Predictions of a model fitted to DFT for possibly hypothetical materials (not calculations)

Crystal	Symmetry	Functional	Result
InSc2P2	P4/mbm, No. 127	ML-r2SCAN	bulk resistivity at room temperature 45.3 μΩ·cm
Zr3Cu4Si2–AlAs(001) interface	-	ML-r2SCAN	interfacial energy σ 0.58 J/m²